Estimates, from a fitted model

# ML-estimated atomic volume Ω [Å³]; ML-estimated heat of formation [eV/atom]
Na2UCrI2O12 | 15.06, -1.65
ThSi2Pd5 | 16.23, -0.88
U2SiP2PtSe3 | 21.0, -1.05
Tl2ThW3O12 | 14.68, -2.34
Rb2PuI6 | 45.0, -1.50
Na2UCl8 | 27.9, -1.84
Ba2PuAsO6 | 15.36, -2.91